Estimates for ideal, clean interfaces

Q: What does ML-estimated r2SCAN+rVV10 give for ZrSe2(0001) deposited on CaCl2(110)?
A: The work of separation is 0.14 J/m².

Q: What does ML-estimated r2SCAN+rVV10 give for P-6m2 MoP(0001) on Ccce AuSn4(010)?
A: The work of separation is 3.37 J/m².